Machine-learning estimates, not calculations

Compound, Case, Method, Binding energy for v_Hf(-4) + N_i(-1) → v_Hf–N_i(-5) [eV]
monoclinic HfO2, extra N atom between lattice sites directly beside a vacant Hf site, surrogate HSE06, -0.01